# A fitted model's guesses for possibly hypothetical materials (not first-principles results)

| compound | functional | remark | predicted Tauc gap [eV] |
|---|---|---|---|
| melt-quenched amorphous Y20.9Si19.3O39.5N20.3 | ML-r²SCAN with HSE06's shift | a learned potential made the glass; this method failed a lab check | 4.44 |
| melt-quenched amorphous tantalum zinc oxide (Ta0.74Zn0.26O2.11) | ML-r²SCAN with HSE06's shift | a learned potential made the glass; this method failed a lab check | 4.71 |